Properties predicted by machine learning for possibly hypothetical materials.

Calculations on PdAlN<sub>4</sub> (space group P-1) with ML-r²SCAN yield a plasma energy of 2.4 eV.

With ML-r²SCAN, we obtain for Mg<sub>3</sub>ZnGaPdAu (space group Cm) a plasma energy of 5.9 eV.

With ML-r²SCAN, we obtain for Ba<sub>2</sub>PdSi (space group P2<sub>1</sub>/m) a plasma energy of 1.5 eV.

With ML-r²SCAN, we obtain for MnFeCo2Al3 (space group Cmcm) a plasma energy of 3.0 eV.

Calculations on Ga6Pd2Co (space group P21/m) with ML-r²SCAN yield a plasma energy of 4.5 eV.

Calculations on Ba<sub>3</sub>MgMn<sub>4</sub>Co<sub>4</sub>P<sub>8</sub> (space group I-4m2) with ML-r²SCAN yield a plasma energy of 1.8 eV.

With ML-r²SCAN, we obtain for Y3Cu9Si2 (space group Immm) a plasma energy of 3.9 eV.

With ML-r²SCAN, we obtain for Hf<sub>3</sub>Ta<sub>15</sub>C<sub>7</sub>N<sub>5</sub> (space group P2<sub>1</sub>/m) a r2SCAN plasma frequency of 3.1 eV.